Estimates, from a fitted model

Columns: ML-estimated enthalpy of formation ΔH_f [eV per atom]; ML-estimated volume per atom V₀ [Å³]
U4Ni2GeH4O18: -2.43 12.7
Pu5P2: -0.88 23
UTc2: -0.09 17.6
Np2S5: -1.55 21
K6U3Au2O15: -2.40 16.8
Sc6USeO13: -3.45 12.3
plutonium diselenide: -1.62 23
ThH2Se2O9: -1.59 13.4